Machine-learning estimates, not calculations

Crystal  Symmetry  System  Theory  Remark  Result
tetragonal rutile stannic oxide  -  cadmium atom occupying a tin lattice site complexed with a silicon atom occupying an oxygen lattice site (Cd_Sn–Si_O)  surrogate hybrid DFT (HSE06)  -  pair binding energy (Cd_Sn′ + Si_O•••••• -> (Cd_Sn-Si_O)•••••, energy released on pairing) 4.62 eV
alpha-quartz GeO2  P3121  Nb on Ge's site next to Se on O's site  ML-hybrid DFT (HSE06)  shallow levels aren't counted  trap level Et − Ev (2+/+) 0.93 eV
cubic yttria  -  zinc atom occupying an yttrium lattice site complexed with an interstitial chlorine atom (Zn_Y–Clᵢ)  ML-estimated hybrid DFT (HSE06)  -  pair binding energy (neutral pair from neutral constituents, energy released on pairing) 2.15 eV
c-silicon  -  substitutional cadmium impurity complexed with an interstitial vanadium atom  estimated hybrid DFT (HSE06)  -  pair binding energy (neutral pair from neutral constituents, energy released on pairing) 2.25 eV
Sc2O3  Ia-3  Ni migration by the interstitial mechanism, bixbyite, charge +1  ML-predicted hybrid DFT (HSE06)  -  migration barrier 1.07 eV
sinoite (disilicon dinitride oxide)  -  niobium atom occupying a silicon lattice site complexed with an interstitial hydrogen atom (Nb_Si–Hᵢ)  estimated hybrid DFT (HSE06)  -  pair binding energy (Nb_Si× + Hᵢ′ -> (Nb_Si-Hᵢ)′, energy released on pairing) 0.96 eV
sapphire (aluminum oxide)  -  interstitial beryllium atom complexed with an interstitial copper atom (Beᵢ–Cuᵢ)  ML-estimated hybrid DFT (HSE06)  -  pair binding energy (neutral pair from neutral constituents, energy released on pairing) 1.16 eV
hexagonal lanthana  -  carbon atom occupying an oxygen lattice site complexed with a lithium atom occupying a lanthanum lattice site (C_O–Li_La)  surrogate hybrid DFT (HSE06)  shallow levels aren't counted  trap level Et − Ev (4+/2+) 2.79 eV